Estimates for ideal, clean interfaces

Within estimated r2SCAN+rVV10, Pm3̄m ZrRh₃ (111) grown on R3̄m Pt₂Te₃ (0001) is found to have a work of interfacial separation of 2.01 J m-2.

Immm V₃B₄ (001) grown on R3̄m KPrS₂ (101̄4) was studied in estimated r2SCAN+rVV10 (remark: this method failed a lab check: work of separation), where its work of interfacial separation equals 1.42 J m-2.

Pnma PtSi (011) grown on Pm3̄m PaIr₃ (111) was studied in estimated r2SCAN+rVV10, where its work of interfacial separation equals 3.43 J m-2.

P6₃/mmc InGaO₃ (101̄0) grown on Pm3̄m SrZrO₃ (100) was studied in estimated r2SCAN+rVV10, where its work of interfacial separation equals 1.4 J m-2.

Within estimated r2SCAN+rVV10, P4/mmm CoPt(001) on R-3c Ti2O3(0001) is found to have a work of interfacial separation of 2.58 J m-2.

Fd-3m La2Hf2O7(110) on I-42m Cu2HgGeS4(110) was studied in estimated r2SCAN+rVV10, where its work of interfacial separation equals 0.67 J m-2.

Os (0001) bonded to NaF (001) (rock salt type) was studied in estimated r2SCAN+rVV10 (remark: this method failed a lab check: a work of adhesion's change between two substrates), where its work of separation (WoS) equals 0.48 J m-2.

Fm-3m Rh2P(111) on P63/mmc Hf2S(10-10) was studied in estimated r2SCAN+rVV10, where its work of interfacial separation equals 2.54 J m-2.

Within estimated r2SCAN+rVV10, Pm3̄m ZrIr₃ (100) grown on F4̄3m AlAs (110) (remark: this method failed a lab check: work of separation) is found to have a work of interfacial separation of 3.56 J m-2.

I4/mmm Y₂BiO₂ (001) grown on Pbam Bi₂Al₄O₉ (010) was studied in estimated r2SCAN+rVV10 (remark: this method failed a lab check: work of separation), where its work of interfacial separation equals 1.42 J m-2.

P4mm PbTiO3(100) on Pnma Sb2Se3(100) was studied in estimated r2SCAN+rVV10, where its work of interfacial separation equals 0.43 J m-2.

Within estimated r2SCAN+rVV10, Fm-3m Pd(100) on P-3m1 MgO2H2(0001) (remark: this method failed a lab check: work of separation) is found to have a work of interfacial separation of 0.6 J m-2.

Fm3̄m Ca (111) grown on I4/mmm Sr₃Ti₂O₇ (001) was studied in estimated r2SCAN+rVV10 (remark: this method failed a lab check: work of separation), where its work of interfacial separation equals 0.93 J m-2.

V (110) bonded to Ca-terminated CaZrO₃ (010) (orthorhombic perovskite type) was studied in estimated r2SCAN+rVV10 (remark: this method failed a lab check: a work of adhesion's change between two substrates), where its work of separation (WoS) equals 1.61 J m-2.

P63/mmc Co(0001) on Pm-3n Mo3Ge(100) was studied in estimated r2SCAN+rVV10, where its work of interfacial separation equals 4.11 J m-2.

Within estimated r2SCAN+rVV10, Ag (111) bonded to MgGa₂O₄ (001) (spinel type) (remark: this method failed a lab check: a work of adhesion's change between two substrates) is found to have a work of separation (WoS) of 0.64 J m-2.

Within estimated r2SCAN+rVV10, Pnma TiSi (110) grown on Cc Cu₂SiS₃ (010) (remark: this method failed a lab check: work of separation) is found to have a work of interfacial separation of 1.42 J m-2.

La(001) on Al-ended AlB2(0001) (aluminium diboride structure) was studied in estimated r2SCAN+rVV10 (remark: this method has passed no lab check, and failed one on pairs that react), where its work of separation (WoS) equals 2.07 J m-2.

Pnnm PtGe₂ (010) grown on Cmcm ZrSi₂ (021) was studied in estimated r2SCAN+rVV10, where its work of interfacial separation equals 1.97 J m-2.

P-62m SrAs(10-10) on P-3m1 BaMg2Sb2(0001) was studied in estimated r2SCAN+rVV10, where its work of interfacial separation equals 0.9 J m-2.

Within estimated r2SCAN+rVV10, P6/mmm TaB2(10-11) on Ia-3 Tm2O3(110) (remark: this method failed a lab check: work of separation) is found to have a work of interfacial separation of 1.59 J m-2.

Within estimated r2SCAN+rVV10, P4/mmm TaRu (110) grown on P4₂/mnm FeGa₃ (001) (remark: this method failed a lab check: work of separation) is found to have a work of interfacial separation of 3.64 J m-2.

Within estimated r2SCAN+rVV10, Ama2 Sr2SnS4(010) on R-3m SrZrN2(10-14) is found to have a work of interfacial separation of 0.77 J m-2.

Pnma FeB (210) grown on Fm3̄m NiO (100) was studied in estimated r2SCAN+rVV10 (remark: this method failed a lab check: work of separation), where its work of interfacial separation equals 1.23 J m-2.